Machine-learning estimates (not first-principles results).

Within ML-r²SCAN, O4PtS (P-31m) is found to have an average longitudinal optical (LO) phonon energy of 84.2 meV.
InLaSe3 (P2_1/m) was studied in ML-r²SCAN+rVV10 and r²SCAN, where its average longitudinal optical (LO) phonon energy equals 21.4 meV.